Surrogate-model predictions

ML-estimated r²SCAN+rVV10 gives a Pnma NiSi(001)/I4/mmm Ca4Bi2O(001) junction (remark: this method failed a lab check: work of separation) an interface separation energy of 1.2 J m⁻².
ML-estimated r²SCAN+rVV10 gives Pm-3m TmIn3(110) on I41md TaAs(001) an interface separation energy of 2.9 J m⁻².
ML-estimated r²SCAN+rVV10 predicts that P4/mmm MnGa(001) on P4/nmm BaHfN2(001) (remark: this method failed a lab check: work of separation) has an interface separation energy of 1.1 J m⁻².
ML-estimated r²SCAN+rVV10 predicts that I41/amd NbBO4(100) on P-62m NaO(0001) has an interface separation energy of 1.1 J m⁻².
ML-estimated r²SCAN+rVV10 gives P-62m Pd2Si(0001) on Pmc21 InGaN2(010) [wurtzite (10-10)] (remark: this method failed a lab check: work of separation) an interface separation energy of 2.7 J m⁻².
ML-estimated r²SCAN+rVV10 gives Pnma Co2Si(101) on P63/m Sr3GaN3(10-11) (remark: this method failed a lab check: work of separation) an interface separation energy of 1.6 J m⁻².
ML-estimated r²SCAN+rVV10 predicts that a Pm-3m VIr3(100)/P-3m1 HfS2(0001) junction (remark: this method failed a lab check: work of separation) has an interface separation energy of 1.6 J m⁻².
ML-estimated r²SCAN+rVV10 predicts that a P6_422 TaSi2(0001)/Fm-3m Co(111) junction has an interface separation energy of 4.5 J m⁻².
ML-estimated r²SCAN+rVV10 gives the rock salt-structured VN(001)/NiAl(110) interface (remark: this method has passed no lab check, and failed one on pairs that react) a work of interfacial separation per unit area of 1.6 J m⁻².
ML-estimated r²SCAN+rVV10 gives a Cmcm Hf3AlN(021)/R-3m CuAlO2(01-12) junction (remark: this method failed a lab check: work of separation) an interface separation energy of 2.4 J m⁻².
ML-estimated r²SCAN+rVV10 predicts that a Pm-3m Ti3AlC(100)/P2_13 PdGa(110) junction has an interface separation energy of 3.1 J m⁻².
ML-estimated r²SCAN+rVV10 gives an I-42d CuGaSe2(101)/Pnnm FeSe2(101) junction an interface separation energy of 0.5 J m⁻².